# ML estimates for known or invented materials

With ML-r2SCAN and PBEsol+U, we obtain for AgAlCr4Se8 (F-43m) a highest piezoelectric harvester figure of merit of 0.07 GPa.
Calculations on NiPd2Y4 (Fd-3m) with ML-r2SCAN yield an average interband dielectric loss factor ε″ over the 800–2500 nm band of 36.4.